Machine-learning estimates, not calculations

compound & system & theory & binding energy (positive if they attract) (As_O(+3) + N_O(+2) → As_O–N_O(+5)) [eV] \\
\hline
β-Ga2O3 & As substituting for O next to N replacing an O atom & estimated HSE06 & 0.92 \\